formula, space group, case, theory, remark, result
"a-Se-S-Ge (22 at.% S and 21 at.% Ge, balance Se)", -, -, ML-r²SCAN+rVV10, a learned potential made the glass, Young's modulus (Y) 12 GPa
ZrSi₂O₆, No. 1, -, ML-r2SCAN, -, effective mass of electrons 7 m0
silver indium oxide, No. 33, (010) slab, ML-r²SCAN+rVV10, -, surface formation energy 1.0 J m⁻²
amorphous SiO₂/HfO₂ stack with an oxide layer whose cations are 50% actinium and 50% lutetium, -, -, ML-r2SCAN, a learned potential made the glass; this method failed a lab check; the HfO2 is largely crystalline, Vth change -0.43 V
film of Au(001) on SrMoO₄(112), -, -, ML-r²SCAN+rVV10 with HSE06 band edges, -, electron barrier height 1.7 eV
hafnium metal, No. 194, Ba at infinite dilution, ML-r2SCAN, -, impurity solution energy relative to its pure element 3.1 eV
amorphous Ti₀.₉Ta₀.₁O₂.₀₅ on a GaN substrate, -, -, ML-r²SCAN with hybrid band edges, a learned potential made the glass; this method failed a lab check, conduction-band edge of Ti₀.₉Ta₀.₁O₂.₀₅ above that of GaN 0.7 eV
amorphous Si45Al28Ti16Cu11 oxide, -, -, ML-r²SCAN with HSE06's shift, a learned potential made the glass; this method failed a lab check, predicted optical gap E_opt from Tauc extrapolation 4.4 eV
ThNi₂(10-11) on a FeNi₃(111) substrate, -, -, ML-r²SCAN+rVV10, this method failed a lab check, work of separation (WoS) 3.7 J m⁻²
In₂Ga₈Al intermetallic, No. 123, (101) slab, an ML model of the study of adsorption in HSE06+D4 (starting from r²SCAN's structures), -, ΔE_ads of O (HSE06-D4) -0.4 eV
Sb₂MnO₆, No. 136, -, ML-PBEsol, -, shear modulus G 83 GPa
sodium molybdenum selenide Na₂Mo₂Se₇, No. 64, (001) slab, ML-r2SCAN, -, surface formation energy 0.1 J m⁻²
R-3m AgInO2(01-12) on Fm-3m CaTe(100), -, -, ML-r²SCAN+rVV10 with HSE06 band edges, -, valence-band edge of AgInO₂ above that of CaTe -1.4 eV
wolfram, No. 229, Pd at infinite dilution, ML-r2SCAN, -, impurity solution energy relative to its pure element 1.5 eV
Zn, Fm-3m, dilute Sn solute, ML-r2SCAN, -, impurity solution energy relative to its pure element 0.8 eV
ZrNb2V2O6, Cmcm, "Zr migration by the interstitial mechanism, charge: 1, path: the easiest", ML-HSE06 on a learned potential's paths, -, activation barrier for hopping 2.0 eV